crystal; symmetry; system; functional; remark; result
TaNi2Ir; Cmcm; neutral Ta vacancy, Ta-rich; ML-DFT-r2SCAN; -; E_f 4.39 eV
RbRaAs; F-43m; -; ML-DFT-r2SCAN; -; hole mass 1.52 m_e
Er3Th3Si4Ni12; I4mm, No. 107; -; ML-DFT-r2SCAN; -; free-carrier plasma frequency 2.27 eV
Al0.4375Ga0.5625As0.375P0.625/Ga0.875Al0.125As interface, (001) orientation, at the in-plane lattice constant of Si; -; -; ML-HSE06+SOC; this method failed a lab check; CBO (Al0.125Ga0.875As − Al0.4375Ga0.5625As0.375P0.625) 0.12 eV
PtCo; I41/amd, No. 141; -; ML-DFT-PBEsol; -; electrical resistivity at 300 K 5.4 micro-ohm cm
Pr3Ir7Ga2; R-3m; -; ML-DFT-r2SCAN; 4f levels left out; predicted band gap 0.00 eV
a-HfO2 with a crystalline Ru3Al overlayer, with 7 O/nm² at the interface; -; -; ML-DFT-r2SCAN; "a learned potential made the glass; this method failed a lab check"; effective gate work function φ_m,eff 4.86 eV
Rh(111)/single-layer WSe2 contact; -; -; ML-r2SCAN+rVV10; -; W_ad (unrelaxed) 1.26 J m⁻²
Pd7ScSi2; I4/mmm, No. 139; -; ML-DFT-r2SCAN; -; ΔH_f -0.76 eV/atom
crystalline Zr3AlC4 on amorphous Al2O3; -; -; ML-DFT-r2SCAN; a learned potential made the glass; W_sep (unrelaxed) 2.93 J m⁻²
amorphous 86SiO2–9MgO–5TiO2 (mol%); -; -; an ML model of a learned potential; -; dens. 2.23 g/cm³
W2NiO6; P321, No. 150; -; ML-r2SCAN+U; without LO-TO splitting; highest phonon wavenumber at q = 0 (without LO–TO splitting) 845 1/cm
Th2Ge2Te3S5; Fmm2, No. 42; -; ML-r2SCAN+rVV10; without LO-TO splitting; highest phonon wavenumber at q = 0 (without LO–TO splitting) 394 1/cm
Ga2AlN3; Cmc21, No. 36; interstitial hydrogen; ML-r2SCAN with HSE06 band edges; further charges may be stable; donor level (+/0) above E_v 3.22 eV
AlBe2P5; I-4, No. 82; -; ML-DFT-r2SCAN; without LO-TO splitting; highest phonon wavenumber at q = 0 (without LO–TO splitting) 600 1/cm
Mo6Hf3C8 (2-1-11); P-31m, No. 162; -; an ML model of the study of adsorption in HSE06 (starting from r2SCAN+rVV10's structures); -; hybrid-DFT (HSE06) adsorption energy for *S -1.77 eV
Hf3In2O9; C2, No. 5; -; ML-DFT-r2SCAN; -; modulus of elasticity in shear 75 GPa
amorphous As29Te61Se10; -; -; ML-r2SCAN with HSE06's shift; "a learned potential made the glass; this method failed a lab check"; predicted E_Tauc 0.69 eV
amorphous 75.1SiO2–19GeO2–5.8Al2O3 (mol%); -; -; ML-r2SCAN with HSE06's shift; "a learned potential made the glass; this method failed a lab check"; predicted E_Tauc 5.91 eV
R-3m BaGeF6(11-20) on P42/nmc HgI2(001); -; -; ML-r2SCAN+rVV10 with HSE06 band edges; -; VBO (BaGeF6 − HgI2) -4.24 eV
CsSbS2 (110); P21/c, No. 14; -; an ML model of the study of adsorption in HSE06 (starting from r2SCAN's structures); -; hybrid-DFT (HSE06) adsorption energy for *H 0.79 eV
titanium in copper at 450 K; -; -; ML-DFT-r2SCAN; -; Gibbs energy of GB segregation -0.46 eV
Ga2ZnSiAs4; I-42m, No. 121; native zinc interstitial; ML-r2SCAN with HSE06 band edges; further charges may be stable; donor level (+/0) above E_v 1.27 eV
TiMnCdSrO6; Pma2, No. 28; -; ML-r2SCAN+U; -; hole mass 2.09 m_e
Re2V3Si2 (131); Cmmm, No. 65; -; ML-DFT-r2SCAN; -; work function 4.57 eV
CoGeS3; C2221, No. 20; -; ML-HSE06+D3; without LO-TO splitting; highest phonon wavenumber at q = 0 (without LO–TO splitting) 426 1/cm
amorphous 68.2HfO2–17.6Al2O3–14.1ZrO2 (mol%); -; -; ML-r2SCAN with HSE06's shift; "a learned potential made the glass; this method failed a lab check"; predicted E_Tauc 5.48 eV
Sn18Cu4Fe2O29; Pnma, No. 62; -; ML-DFT-r2SCAN; -; bulk modulus 78 GPa
BiCdBa; F-43m, No. 216; -; ML-DFT-r2SCAN; -; average linear thermal expansion coefficient at 300 K 21.6 10⁻⁶/K
Ir4La4Ge3; C2/c, No. 15; interstitial iridium diffusion, path: the easiest; ML-r2SCAN on a learned potential's paths; -; E_mig 0.96 eV
LuAc3Rb4F16; Pmma, No. 51; -; ML-DFT-r2SCAN; -; predicted band gap 6.74 eV
CeCaCl5; C2/c, No. 15; -; ML-r2SCAN+U; -; modulus of elasticity in shear 14.8 GPa